# Machine-learning estimates for materials that may not exist (not first-principles results)

| Crystal | Functional | Interfacial energy σ [J/m2] |
|---|---|---|
| ScNi on AlGaN₂(101̄0) | ML-DFT-r2SCAN | -0.83 |
| CoSi2 on GaSb(110) | ML-DFT-r2SCAN | 1.33 |
| ZrOs on BeTe(001) | ML-DFT-r2SCAN | 0.86 |
| TiIr₃ on Si(111), with segregated Pt | ML-DFT-r2SCAN | -0.38 |
| ErPt3 on AlGaN2(10-10) | ML-DFT-r2SCAN | 1.30 |
| Y₃Si₅ on GaN(101̄0) | ML-DFT-r2SCAN | 0.33 |
| ScNi₂ on AlGaSb₂(110) | ML-DFT-r2SCAN | 0.33 |
| TiS on 4H-SiC(0001) | ML-DFT-r2SCAN | 1.65 |